Ca2Ag6Sb5 (I4/mmm) / ML-r2SCAN meta-GGA / plasma frequency: 3.34 eV
Y2Ga3Al2 (C2/m) / ML-r2SCAN meta-GGA / plasma frequency: 4.13 eV
Sr3Y3MgS8 (R-3m) / ML-r²SCAN+rVV10 / plasma frequency: 2.58 eV
Fe$_2$NbCo (Fm$\bar{3}$m, No. 225) / ML-r2SCAN meta-GGA / plasma frequency: 4.44 eV
LuPb$_2$ (P6/mmm, No. 191) / ML-r2SCAN meta-GGA / plasma frequency: 6.54 eV
BaGeRhP$_2$ (P4/mmm, No. 123) / ML-r2SCAN meta-GGA / plasma frequency: 3.98 eV
Ni$_7$B$_3$ (P6$_3$mc, No. 186) / ML-r2SCAN meta-GGA / plasma energy in r2SCAN: 3.00 eV
ZrNb$_5$PdRu$_4$ (R$\bar{3}$m, No. 166) / ML-r2SCAN meta-GGA / plasma frequency: 3.47 eV
Y6Cr2I3Cl3 (Amm2) / ML-r²SCAN+rVV10 / plasma frequency: 1.16 eV
Hf$_2$ZrMn (Cmcm, No. 63) / ML-r2SCAN meta-GGA / plasma frequency: 2.41 eV
CeGa$_2$Sn$_2$ (P2$_1$/m, No. 11) / ML-r2SCAN meta-GGA / plasma frequency: 3.50 eV
La$_2$Al$_7$ZnGaCu$_5$ (I4mm, No. 107) / ML-r2SCAN meta-GGA / plasma frequency: 4.56 eV
YbNi$_3$Ga$_2$ (P6/mmm, No. 191) / ML-r2SCAN meta-GGA / plasma frequency: 3.67 eV
Mg$_3$Pt$_2$ (Cmmm, No. 65) / ML-r2SCAN meta-GGA / plasma frequency: 5.85 eV
Ta$_4$N$_5$Al (Pmmm, No. 47) / ML-r2SCAN meta-GGA / plasma frequency: 5.61 eV
Zr2GeO2 (P-3m1) / ML-r2SCAN meta-GGA / plasma frequency: 2.99 eV
Ce$_3$AlSi$_7$Ni$_3$Pd$_6$ (R3m, No. 160) / ML-r2SCAN meta-GGA / plasma frequency: 3.08 eV
Ca$_3$Ag$_3$Au$_2$ (P$\bar{6}$2m, No. 189) / ML-r2SCAN meta-GGA / plasma frequency: 4.62 eV
Er$_2$Ni$_2$In (Cmmm, No. 65) / ML-r2SCAN meta-GGA / plasma frequency: 4.55 eV
ScRh$_3$B$_4$ (P6$_3$/m, No. 176) / ML-r2SCAN meta-GGA / plasma energy in r2SCAN: 1.93 eV
Y$_6$Fe$_3$Sn$_8$Pt$_6$ (P$\bar{6}$m2, No. 187) / ML-r2SCAN meta-GGA / plasma frequency: 2.00 eV
LaYb5Ni3Sb5 (P212121) / ML-r2SCAN meta-GGA / plasma frequency: 1.05 eV
LuCoB$_6$Mo$_{21}$ (P$\bar{6}$m2, No. 187) / ML-r2SCAN meta-GGA / plasma frequency: 3.06 eV
In$_6$Ga$_{10}$Cu$_3$Sb$_6$Pt$_3$ (P$\bar{6}$m2, No. 187) / ML-r2SCAN meta-GGA / plasma frequency: 3.80 eV
LaGdMnSi (I4/m, No. 87) / ML-r2SCAN meta-GGA / plasma energy in r2SCAN: 1.75 eV
W$_{19}$MoSi$_4$ (R3m, No. 160) / ML-r2SCAN meta-GGA / plasma frequency: 4.10 eV
La$_2$CoPdN (P4/mmm, No. 123) / ML-r2SCAN meta-GGA / plasma frequency: 3.09 eV
ZrCo2Sn2 (Pmmn) / ML-r2SCAN meta-GGA / plasma frequency: 2.75 eV
Cr2FeGeN (P4/mmm) / ML-r2SCAN meta-GGA / plasma frequency: 3.14 eV
RbEu$_4$Br$_{10}$ (I4/m, No. 87) / ML-r2SCAN meta-GGA / plasma frequency: 0.27 eV
SrAg$_9$In$_2$ (R$\bar{3}$m, No. 166) / ML-r2SCAN meta-GGA / plasma frequency: 4.89 eV
SrYMg$_4$Pt$_2$ (Amm2, No. 38) / ML-r2SCAN meta-GGA / plasma frequency: 3.75 eV